Machine-learning estimates, not calculations

1. GaN, Ta_Ga–S_N complex: estimated HSE pairing energy (positive if bound) for (S_N-Ta_Ga)^{••} formed from S_N^{•} + Ta_Ga^{•} -0.5 eV
2. β-Si3N4, Ti_Si–Li_Si complex: ML-predicted HSE pairing energy (positive if bound) for (Li_Si-Ti_Si)′ formed from Li_Si′ + Ti_Si^{×} 0.57 eV
3. 4H-SiC, C_i–F_C complex: surrogate HSE pairing energy (positive if bound) for EF = Ev + Eg/2 4.32 eV
4. hexagonal La2O3, N_i–S_O complex: surrogate HSE pairing energy (positive if bound) for (S_O-N_i)′′ formed from S_O′ + N_i′ 0.27 eV
5. bixbyite In2O3 (space group Ia-3), Mn_In–Mg_In complex: surrogate HSE pairing energy (positive if bound) for n-type limit, EF = Ec 0.03 eV
6. theta-Al2O3, Cr_i–Ga_O complex: ML-estimated HSE pairing energy (positive if bound) for (Ga_O-Cr_i)^{••} formed from Ga_O^{•} + Cr_i^{•} 0.95 eV
7. alpha-quartz SiO2 (space group P3_221), P_Si–Cd_Si complex: ML-HSE pairing energy (positive if bound) for neutral pair from neutral constituents 6.36 eV
8. GaAs, In_Ga–As_Ga complex: surrogate HSE pairing energy (positive if bound) for (As_Ga-In_Ga)^{••} formed from As_Ga^{••} + In_Ga^{×} 0.01 eV
9. hexagonal BN, Cl_i–O_N complex: ML-predicted HSE pairing energy (positive if bound) for neutral pair from neutral constituents 4.08 eV
10. tetragonal SrTiO3 (space group I4/mcm), Cd on Sr's site next to Sc on Sr's site: ML-HSE pairing energy (positive if bound) for neutral pair from neutral constituents -0.08 eV
11. monoclinic ZrO2 (space group P21/c), Ag on Zr's site next to P on O's site: ML-estimated HSE pairing energy (positive if bound) for (Ag_Zr-P_O)^{••••••} formed from Ag_Zr′ + P_O^{•••••••} 3.4 eV
12. CuAu-I ordered InGaAs2, Ni_i–C_i complex, ordered arrangement of the alloy atoms: surrogate HSE pairing energy (positive if bound) for (C_i-Ni_i)^{•} formed from C_i^{•} + Ni_i^{×} 0.53 eV